Q: What does ML-DFT (r2SCAN) give for the (110) face of Tl2Sr2O5 [C2/m]?
A: The ionization potential (IP) is 4.64 eV.

Q: What does ML-r2SCAN+rVV10 give for BeAg3Br2Cl3 [Cmc21]?
A: The electron effective mass m* is 0.37 mₑ.

Q: What does ML-DFT (r2SCAN) give for Hf2Zr3TiCu12 [I-4m2]?
A: The formation energy per atom is -0.14 eV per atom.

Task: estimate the ML-r2SCAN+rVV10 result for melt-quenched amorphous 85.1ZnO-14.9Ga2O3 (mol%) (remark: a learned potential made the glass).
Answer: energy of formation from the elements -1.67 eV per atom

Task: estimate the ML-DFT (r2SCAN) result for a Hf3Ti gate electrode on a-ZrO2 (remark: a learned potential made the glass).
Answer: rigid work of separation 4.57 J/m^2

Task: estimate the ML model of the study of a defect (r2SCAN, against HSE06's band edges) result for a Li atom occupying a Hg lattice site (Li_Hg) in Hg2OCl [P-1] (remark: further charges may be stable).
Answer: defect formation energy at mid-gap under the most favorable growth conditions 1.34 eV

Task: estimate the ML-r2SCAN+rVV10 with HSE06 band edges result for an Au(111)/B-type pentoxide-structured Ta2O5(110) stack.
Answer: electron barrier height 2.71 eV

Task: estimate the ML-r2SCAN, from the Fermi surface result for Zn2NiGa8 [P4/mmm].
Answer: average unscreened plasma frequency 7.96 eV

Q: What does ML-DFT (r2SCAN) give for the interface between YPt2 and H-terminated diamond(111)?
A: The interface energy E_int is 0.26 J/m^2.

Task: estimate the ML-DFT (r2SCAN) result for the interface between Nb3Te and GaN(10-10).
Answer: interface energy E_int 1.04 J/m^2

Task: estimate the ML-r2SCAN with HSE06's shift result for amorphous Nb49Mo27Ge18Al6 oxide (remark: a learned potential made the glass; this method failed a lab check).
Answer: estimated Tauc optical gap 4.10 eV

Q: What does ML-r2SCAN+rVV10 with HSE06 band edges give for Pb(111) on ZnF2(100) (rutile structure)?
A: The electron barrier height is 0.29 eV.

Q: What does ML-DFT (r2SCAN) give for amorphous SiO2/HfO2 with a mixed-oxide dipole layer (75% Tl, 25% Ba) (remark: a learned potential made the glass; this method failed a lab check; the HfO2 is largely crystalline)?
A: The ΔVT is -1.244 V.

Task: estimate the ML-r2SCAN with HSE06's shift result for melt-quenched amorphous B0.95Sr0.05O0.619N0.571 (remark: a learned potential made the glass; this method failed a lab check).
Answer: estimated Tauc optical gap 5.08 eV

Task: estimate the ML-DFT (r2SCAN) result for amorphous Si61Hf39 oxide (remark: a learned potential made the glass).
Answer: static relative permittivity εr 7.45

Q: What does ML-DFT (r2SCAN) give for the (10-1) face of Zr8C3O2 [C2/m]?
A: The workfunction is 3.21 eV.